# Neural-network predictions for real and hypothetical materials (not calculations)

ML-hybrid DFT (HSE06) run on Sr2Zn7As4P2 [P-3m1] finished: ΔE_f = -0.6 eV/atom
ML-DFT (r2SCAN) run on CsCo3O6 [Cmcm] finished: ΔE_f = -1.3 eV/atom
ML-DFT (r2SCAN) run on Hf3Ta3V4Cu8 [P-42m] finished: ΔE_f = 0.0 eV/atom
ML-DFT (r2SCAN) run on TaCo2B2 [Cmc2_1] finished: ΔE_f = -0.4 eV/atom
ML-DFT (r2SCAN) run on Ca4Mg3Ir2 [C2/m] finished: ΔE_f = -0.3 eV/atom
ML-r²SCAN+U+rVV10 run on Mn2VBr6 [C2/m] finished: ΔE_f = -1.2 eV/atom
ML-DFT (r2SCAN) run on Ti2ZnAl6 [C2/m] finished: ΔE_f = -0.3 eV/atom
ML-hybrid DFT (HSE06) run on FeV2O5 [P-1] finished: ΔE_f = -2.4 eV/atom
ML-DFT (r2SCAN) run on Ta2NbMo8 [P6_3/mmc] finished: ΔE_f = -0.1 eV/atom
ML-DFT (r2SCAN) run on PrTa2CrC4 [Cmcm] finished: ΔE_f = -0.4 eV/atom
ML-DFT (r2SCAN) run on Ba2Sr3Zn10P10 [Ima2] finished: ΔE_f = -0.8 eV/atom
ML-DFT (r2SCAN) run on Sr2PrGe3Bi6 [P4/mmm] finished: ΔE_f = -0.4 eV/atom
ML-DFT (r2SCAN) run on Ba3Zn4Ge4 [Immm] finished: ΔE_f = -0.5 eV/atom
ML-DFT (r2SCAN) run on Gd9Ta2NbAl3O6 [P4/mbm] finished: ΔE_f = -1.9 eV/atom
ML-DFT (r2SCAN) run on MgInNi6 [P4/mmm] finished: ΔE_f = 0.0 eV/atom
ML-DFT (r2SCAN) run on Zn7V6 [R-3m] finished: ΔE_f = 0.0 eV/atom